Estimates for ideal, clean interfaces

When a RuAl(110)/Ti₂N(101) stack is calculated with ML-estimated r²SCAN+rVV10 (remark: this method has passed no lab check, and failed one on pairs that react), the work of separation is 3.62 J/m².

We ran ML-estimated r²SCAN+rVV10 on Pm-3m PrCd(110) on F-43m ZnSe(110) (remark: this method failed a lab check: work of separation) and found that its work of separation is 1.69 J/m².

We ran ML-estimated r²SCAN+rVV10 on hexagonal ScAl₃C₃(0001) on top of perovskite SrBiO₃(011) and found that its work of separation is 3.24 J/m².

When a Ce(111)/VSi₂(0001) stack is calculated with ML-estimated r²SCAN+rVV10 (remark: this method has passed no lab check, and failed one on pairs that react), the work of separation is 3 J/m².

When fcc Al(111) on top of trigonal CaMg₂As₂(0001) is calculated with ML-estimated r²SCAN+rVV10 (remark: this method failed a lab check: work of separation), the work of separation is 0.81 J/m².

We ran ML-estimated r²SCAN+rVV10 on orthorhombic Ta₅B₆(111) on top of rock-salt TbAs(100) and found that its work of separation is 2.23 J/m².

When pyrite-type PdSb₂(110) on top of hexagonal Ru(0001) is calculated with ML-estimated r²SCAN+rVV10, the work of separation is 2.86 J/m².

When wolframite InNbO₄(010) on top of orthorhombic CrSBr(001) is calculated with ML-estimated r²SCAN+rVV10, the work of separation is 0.28 J/m².

When monoclinic LaTaO₄(100) on top of monoclinic ZrSe₃(001) is calculated with ML-estimated r²SCAN+rVV10, the work of separation is 0.52 J/m².

When CsCl-type TmTl(110) on top of C15 NdMg₂(111) is calculated with ML-estimated r²SCAN+rVV10, the work of separation is 1.79 J/m².

When P42/mnm V8N(100) on Ia-3 Lu2O3(110) is calculated with ML-estimated r²SCAN+rVV10 (remark: this method failed a lab check: work of separation), the work of separation is 2.1 J/m².

We ran ML-estimated r²SCAN+rVV10 on tetragonal Ti₅Te₄(100) on top of orthorhombic ScGe(111) and found that its work of separation is 0.8 J/m².

We ran ML-estimated r²SCAN+rVV10 on orthorhombic Cr₃C₂(101) on top of hexagonal PtSn(101̄0) and found that its work of separation is 2.55 J/m².

When B2 HoRh(111) on top of hexagonal CrSb(0001) is calculated with ML-estimated r²SCAN+rVV10, the work of separation is 3.09 J/m².

When cubic AuZn(100) on top of hexagonal BN(0001) is calculated with ML-estimated r²SCAN+rVV10 (remark: this method failed a lab check: work of separation), the work of separation is 0.46 J/m².

When tetragonal TiSb₂(101) on top of tetragonal Nb₃B₂(110) is calculated with ML-estimated r²SCAN+rVV10, the work of separation is 3.42 J/m².

When tetragonal Hf₃Si₂(100) on top of cubic SrO(100) is calculated with ML-estimated r²SCAN+rVV10 (remark: this method failed a lab check: work of separation), the work of separation is 2.01 J/m².

When tetragonal Ta₅Si₃(211) on top of bcc Mo(110) is calculated with ML-estimated r²SCAN+rVV10, the work of separation is 4.87 J/m².

When fluorite-type PtIn₂(110) on top of cubic LaRh₂(110) is calculated with ML-estimated r²SCAN+rVV10, the work of separation is 2.46 J/m².

We ran ML-estimated r²SCAN+rVV10 on hexagonal NbSi₂(0001) on top of cubic GaN(111)A (remark: this method failed a lab check: work of separation) and found that its work of separation is 3.78 J/m².

We ran ML-estimated r²SCAN+rVV10 on Ba(110) on YF3(111) (β-YF3 structure) (remark: this method failed a lab check: a work of adhesion's change between two substrates) and found that its work of separation is 0.75 J/m².

We ran ML-estimated r²SCAN+rVV10 on cubic NbC(100) on top of cubic TiN(100) and found that its work of separation is 1.27 J/m².

We ran ML-estimated r²SCAN+rVV10 on I41/amd Sn(100) on F-43m SiGe(110) (remark: this method failed a lab check: work of separation) and found that its work of separation is 1.47 J/m².

We ran ML-estimated r²SCAN+rVV10 on cubic KMnF₃(111) on top of loellingite FeAs₂(001) and found that its work of separation is 0.97 J/m².